ML-DFT-r2SCAN gives a La₃Sn₇ contact on AlGaN₂(000-1) an interface energy of 1.2 J/m². an ML model of a dielectric-dependent hybrid + spin-orbit coupling gives Ba₀.₅Ca₀.₅Hf₀.₂₅Sn₀.₇₅O₃/BiAlO₃, pseudomorphic on La₀.₅Y₀.₅ScO₃(001) (remark: this method failed a lab check) a hole barrier from the first layer into the second of -1.2 eV. ML-DFT-r2SCAN predicts that S and Sn on each other's sites in Sn4Se3S5 (R3m) (charge: 0) has an energy to exchange two nearby atoms of 3.2 eV. ML-HSE06 + spin-orbit coupling predicts that Ga₀.₈₇₅In₀.₁₂₅As/Ga₀.₆₂₅In₀.₃₇₅P, pseudomorphic on GaAs(001) (remark: this method failed a lab check) has a hole barrier from the first layer into the second of 0.5 eV. ML-DFT-HSE06 gives the cesium thallium fluoride Cs₃TlF₆ (R3) a predicted band gap of 5.5 eV. ML-r2SCAN+rVV10 with HSE06 band edges gives Ge(110) on top of GeS(001) a valence offset (film less substrate) of 0.7 eV. ML-r2SCAN with hybrid band edges predicts that the interface between Al₀.₆Pr₀.₄O₁.₅ and 4H-SiC (remark: a learned potential made the glass; this method failed a lab check; 4f levels left out) has an electron barrier of 0.8 eV. ML-DFT-r2SCAN predicts that Y2(SO4)3 (R-3c) (remark: without LO-TO splitting) has a highest zone-center phonon frequency of 1269 cm⁻¹. ML-r2SCAN+rVV10 with HSE06 band edges predicts that V₂O₅(001) with an Ir(001) overlayer has an electron barrier of 0.5 eV. ML-DFT-r2SCAN predicts that W with K in solid solution (650 K) has a free energy of segregation to grain boundaries of -2.7 eV. ML-DFT-r2SCAN predicts that the (001) surface of SnTa8MoGa2 (P4/mmm) has a surface energy of 1.9 J/m². ML-DFT-r2SCAN gives HfO₂ covered by Bi₃Ba (remark: a learned potential made the glass; this method failed a lab check) an effective work function of 3.5 eV. ML-r2SCAN+U predicts that Sr₂Ni₂TeS₂O (P-1) has a bulk modulus of 51 GPa. ML-DFT-HSE06 predicts that the (100) surface plane of lanthanum indium sulfide La₅InS₈ (I-4) (from the bulk band edges) has an ionization potential of 4.1 eV. ML-HSE06 + spin-orbit coupling gives In0.125Ga0.875As0.6875P0.3125/Zn0.4375Cd0.1875Mg0.375S on In0.125Al0.875As(001) (remark: this method failed a lab check) an electron barrier from the first layer into the second of 0.2 eV. ML-r2SCAN+rVV10 with HSE06 band edges predicts that Fm-3m GeTe(111) on P-3m1 La2O2Se(0001) has a valence offset (film less substrate) of 1.5 eV. ML-GW (G0W0 from r2SCAN) predicts that Rb2AgO(NO3) (P21) has a predicted band gap of 3.4 eV. ML-DFT-r2SCAN predicts that the (101) surface of Fe2AlSi4 (Fmm2) has a work function of 4.7 eV. ML-r2SCAN+rVV10 with HSE06 band edges predicts that I-4 Zr3Te(100) on Pnnm In4Se3(100) (remark: this method failed a lab check) has an electron barrier of 0.0 eV. ML-r2SCANh gives a neutral sulfur vacancy defect (VS) in cadmium beryllium sulfide Cd₃BeS₄ (I-42m) (S-rich conditions) a formation energy of 2.9 eV. ML-DFT-r2SCAN predicts that KPrMgCdS₄ (P3m1) has an electronic permittivity of 4.7. ML-r2SCAN+D3 gives Sb₃₄As₆₆ glass (remark: a learned potential made the glass) a formation energy of 0.0 eV/atom. ML-DFT-r2SCAN gives K2Ca3C3 (I4/mmm) a formation energy of 0.0 eV per atom. ML-DFT-r2SCAN predicts that the Th-V-Ag-Ru compound ThVAgRu (P-3m1) has a predicted band gap of 0.0 eV. ML-r2SCAN+U gives the (031) surface of CrAgO2 (P21212) (from the bulk band edges) an ionization potential of 5.2 eV. ML-r2SCAN+rVV10 gives C₁₀H₁₂N₄O₃ (P2₁) a hole mass of 10 m_e. ML-r2SCAN+rVV10 gives C₂H₈Cl₂CoO₄S₂ (Cc) a hole mass of 16 m_e. ML-r2SCAN+rVV10 with HSE06 band edges predicts that SnSe₂(0001) on top of Cu₃NbSe₄(110) has a valence offset (film less substrate) of -0.7 eV. ML-DFT-r2SCAN predicts that the Ho-Pd-Ti compound HoPdTi₂ (Cmcm) has a shear modulus of 36 GPa. ML-DFT-r2SCAN predicts that HfSiO₄ covered by Zr₃Ba (remark: a learned potential made the glass; this method failed a lab check) has an effective work function of 3.6 eV. ML-DFT-r2SCAN predicts that CaLa₇Ta₇SeO₃₂ (P1) has a predicted band gap of 3.3 eV. ML-DFT-r2SCAN predicts that the yttrium cadmium indium sulfide YCdInS₄ (P2₁) has a formation energy of -1.3 eV per atom.